# Learned estimates of DFT results for possibly hypothetical materials

1. La₄Mg₃Ni₁₀ (space group R3m): ML-r²SCAN G-modulus 33 GPa
2. GeNb₂O₆ (space group R3m): ML-HSE high-frequency dielectric constant ε∞ 4.9